Lu2CoSi2 (space group R-3) was studied in ML-DFT (r2SCAN), where its bulk modulus B equals 106 GPa.
Within ML-r2SCAN+rVV10 with HSE06 band edges, monolayer Bi2Te3 on Rh(111) (remark: this method failed a lab check) is found to have an electron barrier height of -0.59 eV.
CaAlRhO4 (space group Pnma) was studied in ML-DFT (r2SCAN) (remark: without LO-TO splitting), where its top zone-centre optical mode equals 741 cm^-1.
Within ML-DFT (r2SCAN), crystalline Y deposited on amorphous HfSiO4, with 7 interfacial O atoms per nm² (remark: a learned potential made the glass; this method failed a lab check) is found to have a gate electrode EWF of 3.62 eV.
a-Ge39Sb21Te40 was studied in ML-r2SCAN+rVV10 (remark: a learned potential made the glass), where its E equals 30.9 GPa.
Within ML-DFT (r2SCAN), a-Si0.8Ti0.16Ta0.04O1.01N0.673 (remark: a learned potential made the glass) is found to have an estimated E_gap (incl. tail states) of 1.95 eV.
Within ML-r2SCAN+rVV10, M'-GdTaO4(11-1) on a cubic LaAlO3(110) substrate (remark: this method failed a lab check) is found to have an interfacial work of separation of 1.78 J/m2.
Within ML-r2SCAN+rVV10, I-4 Ni3P(110) on Fm-3m NbN(100) (remark: this method failed a lab check) is found to have an interfacial work of separation of 2.30 J/m2.
Pt2SeS (space group P-4m2) was studied in ML-DFT (r2SCAN), where its electronic part of the relative permittivity (εel) equals 13.4.
Within an ML model of a learned potential, a-Ge0.57Y0.27Sc0.16O1.254N0.354 is found to have a volumetric mass density of 4.38 g/cc.
amorphous Ge31In14Se55 was studied in ML-DFT (r2SCAN) (remark: a learned potential made the glass), where its low-frequency dielectric constant equals 19.8.
The (100) surface of Mg(H2AsO2)2 (space group C2/c) was studied in ML-r2SCAN+rVV10, where its ionisation energy equals 6.12 eV.
CaMnSnO4 (space group No. 74) was studied in ML-r2SCAN+U, where its shear modulus equals 34.2 GPa.
La3Al35P2Se28S8 (space group No. 166) was studied in ML-DFT (r2SCAN), where its shear modulus equals 19.6 GPa.
SrAl2H8 (space group No. 12) was studied in ML-DFT (r2SCAN), where its ΔEf equals -0.25 eV atom⁻¹.
cubic LiCl(100) on a rhombohedral Sb2Te3(0001) substrate was studied in ML-r2SCAN+rVV10 with HSE06 band edges, where its hole barrier from LiCl into Sb2Te3 equals -3.13 eV.
Within an ML model of a dielectric-dependent hybrid + SOC, BaTiO3/Ba0.5Sr0.5GeO3 on LaAl0.75Sc0.25O3(001) (remark: this method failed a lab check) is found to have an electron barrier from BaTiO3 into Ba0.5Sr0.5GeO3 of -1.56 eV.
Within ML-DFT (r2SCAN), nickel monosilicide (NiSi) (space group No. 221) is found to have a mean linear CTE at 300 K of 18.2 ppm/K.
Within ML-r2SCAN+rVV10, KRbLi2Hf4Te2S10 (space group No. 2) is found to have a CBM effective mass of 0.89 m0.
Within ML-hybrid DFT (HSE06), RbKGeS3 (space group No. 2) is found to have an estimated band gap of 3.47 eV.
Within ML-DFT (r2SCAN), Sr3ZnIrO6 (space group No. 15) (remark: without LO-TO splitting) is found to have a top zone-centre optical mode of 647 cm^-1.
Within ML-r2SCAN+rVV10, fcc Pb(111) on a rhombohedral ScCl3(0001) substrate (remark: this method failed a lab check) is found to have an interfacial work of separation of 0.22 J/m2.
Within an ML model of the study of adsorption in HSE06+D4 (starting from r2SCAN's structures), the (103) surface of AcCu2Ga2 (space group I4/mmm) is found to have a ΔE_ads of S (HSE06-D4) of -2.27 eV.
Within an ML model of a learned potential, a-Si0.59Sc0.17Al0.13Y0.11O1.175N0.413 is found to have a volumetric mass density of 3.13 g/cc.